# Machine-learning estimates for known or invented materials

cubic Ca2CoWO6 (Fm-3m, #225) by ML-r²SCAN+U (remark: without LO-TO splitting) -> maximum zone-center phonon frequency (no LO-TO splitting) 866 cm⁻¹